Estimates, from a fitted model

In Ga2Ge2S5 the ML-estimated band gap is 2.51 eV at room temperature.
In LuN0.98Co0.02Sb the ML-estimated transverse speed of sound is 2.3 km/sec at room temperature.
In NaEuErO3 the ML-estimated band gap is 1.44 eV at room temperature.
In In0.3Ga1.7HgSe4 the ML-estimated band gap is 2.43 eV at room temperature.
In Rb2Co0.2Ni2.8Se2 the ML-estimated volume resistivity is 200 microhm-centimetres at room temperature.
In B4H24C11Br2Cl7 the ML-estimated average atomic volume is 12.26 Å³ per atom at room temperature.
In Sr2Al1.6Mn0.4O5 the ML-estimated static dielectric constant is 8.4 at room temperature.
In Cs3Y3Sc3AlS12 the ML-estimated band gap is 1.91 eV at room temperature.
In ScClO the ML-estimated formation energy is -3.3 eV per atom at room temperature.
In Pr2MnMgO6 the ML-estimated static dielectric constant is 22.0 at room temperature.
In ScAsS4 the ML-estimated average atomic volume is 26.0 Å³ per atom at room temperature.
In HgAg2GeS4 the ML-estimated band gap is 1.78 eV at room temperature.